Surrogate-model predictions

ML-estimated r2SCAN+rVV10 run on AlSb(110) covered by CoSi2(110) (remark: this method failed a lab check: work of separation) finished: work of separation = 1.58 J/m²
ML-estimated r2SCAN+rVV10 run on RuSi(100) covered by SnTe(100) finished: work of separation = 1.79 J/m²